# Neural-network predictions for known or invented materials (not calculations)

At the ML-r²SCAN level, Au5 Ge1 In2 (P1) shows a shear modulus of 15.6 GPa. According to ML-r²SCAN, Cl7 Mo3 (C2/c) has a shear modulus of 5.4 GPa. According to ML-r²SCAN+rVV10, F3 Nb1 Rb3 S3 Tl1 (I4mm) has a shear modulus of 11.9 GPa. According to ML-r²SCAN, Au1 Pd1 Sn4 (P4/mmm) has a shear modulus of 14.9 GPa.